{"formula": "Sr₂SiO₄ (strontium orthosilicate)", "sg": "P3̄m1, no. 164", "case": "(0001) facet, from the bulk band edges", "xc": "ML-DFT-HSE06", "ionization potential [eV]": 4.38}
{"formula": "NSi₃V₅", "sg": "P6₃/mcm, no. 193", "xc": "ML-r2SCAN, from the Fermi surface", "mean plasma frequency [eV]": 2.75}
{"formula": "BaCoGePm₁₅Si₉(101̄4) slab", "sg": "P6₃/mmc, no. 194", "xc": "ML-RPBE", "adsorption energy of OH by RPBE [eV]": -2.16}
{"formula": "Al₂GeMgP₄", "sg": "I4̄, no. 82", "xc": "ML-DFT-r2SCAN", "electronic permittivity by r2SCAN": 8.1}
{"formula": "Al₃Ge₂Ir₈Si₃", "sg": "I2₁2₁2₁, no. 24", "xc": "ML-DFT-PBEsol", "resistivity at 300 K [μΩ cm]": 31.2}
{"formula": "PdSSe(101) slab", "sg": "Pnma, no. 62", "xc": "ML-r2SCAN+rVV10", "surface energy [J/m2]": 0.52}
{"formula": "AgCs₂NaTe₂", "sg": "P4̄m2, no. 115", "xc": "ML-HSE06+D3", "formation energy [eV/atom]": -0.97}
{"formula": "Hf7Si", "sg": "P21/m", "xc": "ML-DFT-r2SCAN", "formation energy [eV/atom]": -0.18}
{"formula": "Au₃Fe₄Hf₂NbRu₂", "sg": "P4/mmm, no. 123", "xc": "ML-DFT-r2SCAN", "plasma frequency [eV]": 3.00}
{"formula": "C₁₆H₁₄OS", "sg": "Pc, no. 7", "xc": "ML-r2SCAN+rVV10", "predicted band gap [eV]": 2.75}
{"formula": "CdZnGe2P4", "sg": "I-4", "case": "Sb on Ge's site", "xc": "an ML model of the study of a defect (r2SCAN, against HSE06's band edges)", "remark": "further charges may be stable", "defect's formation energy in mid-gap, under the growth that favours it [eV]": 1.19}
{"formula": "I4/mmm Ba₂ZnN₂(101)/F4̄3m ThNiSn(110) heterojunction, coincidence cell 2", "xc": "ML-r2SCAN+rVV10 with HSE06 band edges", "valence offset (film less substrate) [eV]": -0.88}
{"formula": "CoMnUO6", "sg": "P-3m1", "xc": "ML-r2SCAN+U", "remark": "without LO-TO splitting", "highest zone-center phonon [cm-1]": 732}
{"formula": "Cu₂Ge₂Sr", "sg": "I4/mmm, no. 139", "case": "copper interstitial migration, path: the easiest", "xc": "ML-r2SCAN on a learned potential's paths", "migration barrier [eV]": 0.27}
{"formula": "Na2MgPuS4", "sg": "P2/m", "xc": "ML-DFT-r2SCAN", "predicted band gap [eV]": 0.74}
{"formula": "AsIn₃S₂", "sg": "Pmn2₁, no. 31", "xc": "ML-DFT-r2SCAN", "electron effective mass [m_e]": 0.35}
{"formula": "YVO₄(100) with an Os(0001) overlayer", "xc": "ML-r2SCAN+rVV10 with HSE06 band edges", "electron barrier [eV]": 0.59}
{"formula": "monolayer MoSe₂ supported on Hf(0001)", "xc": "ML-r2SCAN+rVV10", "unrelaxed work of separation [J/m²]": 2.11}
{"formula": "Cu₁₅N₃₂NaP₁₆", "sg": "I4̄, no. 82", "xc": "ML-DFT-HSE06", "electronic permittivity": 5.17}
{"formula": "crystalline Ta₃V/a-HfSiO₄, interfacial oxygen 7 nm⁻²", "xc": "ML-DFT-r2SCAN", "remark": "a learned potential made the glass; this method failed a lab check", "effective work function [eV]": 4.43}
{"formula": "HgMg₈S₄Se₇", "sg": "P2₁, no. 4", "xc": "ML-DFT-r2SCAN", "shear modulus [GPa]": 16.1}
{"formula": "F₆MgO₆S₂Te₂", "sg": "R3̄, no. 148", "xc": "ML-r2SCAN and r2SCAN+rVV10", "electronic permittivity": 2.76}
{"formula": "a-Ge₀.₄₃Zn₀.₃₇Ga₀.₂O₁.₅₃", "xc": "ML-DFT-r2SCAN", "remark": "a learned potential made the glass", "static dielectric constant": 10.3}
{"formula": "Rb₃SbSeZn", "sg": "R3m, no. 160", "case": "antimony-site vacancy, in the growth that favours it most", "xc": "ML-r2SCAN with HSE06 band edges", "remark": "further charges may be stable", "formation energy with Fermi level in mid gap [eV]": 1.17}
{"formula": "Ca₅Mn₄O₉", "sg": "Pc, no. 7", "xc": "ML-r2SCAN+U", "hole mass [m_e]": 8.5}
{"formula": "PrPtMg", "sg": "Pnma", "xc": "ML-DFT-r2SCAN", "bulk modulus [GPa]": 80}
{"formula": "amorphous Ni68Ge32 oxide", "xc": "ML-r2SCAN+rVV10", "remark": "a learned potential made the glass", "density [g/cm³]": 5.11}
{"formula": "InₓGa₁₋ₓAs (x = 0.375)/In₀.₃₁₂₅Al₀.₅Ga₀.₁₈₇₅As interface, coherently strained to (110)-oriented In₀.₀₁₈Ga₀.₉₈₂As", "xc": "ML-HSE06 with spin–orbit coupling", "remark": "this method failed a lab check", "hole barrier from the first layer into the second [eV]": 0.30}
{"formula": "BaBeHN", "sg": "P3m1, no. 156", "xc": "ML-DFT-HSE06", "predicted band gap [eV]": 2.87}
{"formula": "Ca3Hf2ZrN6", "sg": "C2/m", "xc": "ML-DFT-r2SCAN", "static dielectric constant": 65.5}
{"formula": "a-Al₀.₆₇Mg₀.₃₃OxNy (N/(N+O) = 0.48)", "xc": "ML-r2SCAN+rVV10", "remark": "a learned potential made the glass", "Young's modulus [GPa]": 171}
{"formula": "Pm-3m FeCo(110) on Immm Rb2PtS2(001)", "xc": "ML-r2SCAN+rVV10 with HSE06 band edges", "remark": "this method failed a lab check", "electron barrier [eV]": 1.92}